Estimated by a model fitted to DFT

tetragonal TiSb2(101)/cubic Pd3Sn(110) interface by ML-estimated r2SCAN+rVV10 => work of separation 2.68 J/m²
P63/mmc Os(0001) on Fm-3m K2SnCl6(110) by ML-estimated r2SCAN+rVV10 (remark: this method failed a lab check: work of separation) => work of separation 0.52 J/m²
MgCu2-type YPt2(111)/tetragonal FePd(101) interface by ML-estimated r2SCAN+rVV10 => work of separation 3.47 J/m²
α-Ti3SiC2(0001)/B1 TbTe(100) interface by ML-estimated r2SCAN+rVV10 => work of separation 2.29 J/m²
P4/mmm TiAl(001) on P-3m1 Ta2C(0001) by ML-estimated r2SCAN+rVV10 => work of separation 5.37 J/m²
FeB-type ZrGe(010)/monoclinic Cu6Sn5(001) interface by ML-estimated r2SCAN+rVV10 => work of separation 2.31 J/m²
orthorhombic V3B4(001)/tetragonal Ni3P(110) interface by ML-estimated r2SCAN+rVV10 => work of separation 4.96 J/m²
cubic Pd13Te3(100)/body-centered cubic Na(100) interface by ML-estimated r2SCAN+rVV10 => work of separation 1.72 J/m²
Pm-3m PrCd(111) on P4/mmm NbRu(101) by ML-estimated r2SCAN+rVV10 => work of separation 2.79 J/m²
tetragonal Fe2B(211)/cubic TiC(100) interface by ML-estimated r2SCAN+rVV10 => work of separation 3.14 J/m²
TaN(11-20) (P-62m)/tetragonal LaOCl(001) interface by ML-estimated r2SCAN+rVV10 (remark: this method failed a lab check: work of separation) => work of separation 0.33 J/m²
wurtzite-derived Mg2PN3(100)/hexagonal BaNiO3(10-10) interface by ML-estimated r2SCAN+rVV10 => work of separation 1.17 J/m²